Machine-learning estimates, not calculations

crystal, space group, case, method, remark, result
ordered Hf0.5Zr0.5O2, "Pc, #7", "strontium–germanium defect pair (Sr_Hf–Ge_Hf), alloy in an ordered configuration", ML-estimated DFT-HSE06, -, association energy for Ge_Hf^{0} + Sr_Hf^{2-} ⇌ (Ge_Hf-Sr_Hf)^{2-} (positive means attraction) 0.48 eV
m-hafnium oxide, -, potassium–boron defect pair (K_i–B_Hf), surrogate DFT-HSE06, shallow levels aren't counted, transition level ε(+/0) measured from the VBM 0.81 eV
β-gallium oxide, "C2/m, #12", nitrogen–barium defect pair (N_O–Ba_Ga), ML-predicted DFT-HSE06, -, association energy for Fermi level at the conduction band minimum (positive means attraction) -0.93 eV
wurtzite beryllium oxide, -, phosphorus–cadmium defect pair (P_O–Cd_Be), ML-predicted DFT-HSE06, shallow levels aren't counted, transition level ε(3+/2+) measured from the VBM 1.46 eV
AlN, P63mc, "Ti migration by the interstitial mechanism, wurtzite, charge +3", surrogate DFT-HSE06, -, migration barrier 2.15 eV
WSe2, P63/mmc, "Bi migration by the interstitial mechanism, bulk 2H, charge +3", ML-estimated DFT-HSE06, -, migration barrier 1.72 eV
tetragonal strontium titanate, "I4/mcm, #140", calcium–calcium defect pair (Ca_Ti–Ca_Sr), surrogate DFT-HSE06, -, association energy for Ca_Sr^{0} + Ca_Ti^{2-} ⇌ (Ca_Sr-Ca_Ti)^{2-} (positive means attraction) -0.02 eV
α-Al2O3, R-3c, Ca on Al's site next to F on O's site, ML-predicted DFT-HSE06, shallow levels aren't counted, transition level ε(2+/+) measured from the VBM 0.27 eV
monoclinic zirconia, -, "boron hopping between interstitial positions, q=+1", ML-estimated DFT-HSE06, -, migration barrier 1.18 eV
diamond-cubic germanium, "Fd-3m, #227", antimony–chlorine defect pair (Sb_Ge–Cl_Ge), surrogate DFT-HSE06, -, association energy for Cl_Ge^{0} + Sb_Ge^{+} ⇌ (Cl_Ge-Sb_Ge)^{+} (positive means attraction) 0.88 eV
diamond cubic Si, Fd-3m, Se on Si's site next to interstitial H, ML-predicted DFT-HSE06, shallow levels aren't counted, transition level ε(+/0) measured down from the CBM 0.1 eV
α-quartz silica, -, sodium–copper defect pair (Na_i–Cu_i), ML-DFT-HSE06, -, association energy for Fermi level at the conduction band minimum (positive means attraction) -0.01 eV